Approximate values from a learned model for materials that may not exist.

- ZnS(110) contacted by WC: ML-r2SCAN with HSE06 band edges (remark: this method failed a lab check) electron injection barrier 1.3 eV
- AlN(10-10) contacted by PdH: ML-r2SCAN with HSE06 band edges (remark: this method failed a lab check) electron injection barrier 3.0 eV
- diamond(100) contacted by W2B: ML-r2SCAN with HSE06 band edges (remark: this method failed a lab check) electron injection barrier 4.2 eV
- ZnO(0001) contacted by La: ML-r2SCAN with HSE06 band edges (remark: this method failed a lab check) electron injection barrier -0.1 eV
- 6H-SiC(000-1) contacted by Hf2Au: ML-r2SCAN with HSE06 band edges (remark: this method failed a lab check) electron injection barrier 0.8 eV
- Ga2AsP(110) contacted by MgB2: ML-r2SCAN with HSE06 band edges (remark: this method failed a lab check) electron injection barrier 1.0 eV
- c-BN(110) contacted by PdCu3: ML-r2SCAN with HSE06 band edges (remark: this method failed a lab check) electron injection barrier 2.8 eV
- PtSn2 on Cd2SeTe(001): ML-r2SCAN with HSE06 band edges (remark: this method failed a lab check) electron injection barrier 0.1 eV
- AlP(001) contacted by Ti2AlC: ML-r2SCAN with HSE06 band edges (remark: this method failed a lab check) electron injection barrier 0.4 eV
- BAs(001) contacted by LaPt5: ML-r2SCAN with HSE06 band edges (remark: this method failed a lab check) electron injection barrier 1.4 eV
- ZnO(000-1) contacted by Pt2Sn3: ML-r2SCAN with HSE06 band edges (remark: this method failed a lab check) electron injection barrier 0.4 eV
- LaPt5 on N-terminated diamond(001): ML-r2SCAN with HSE06 band edges (remark: this method failed a lab check) electron injection barrier 3.4 eV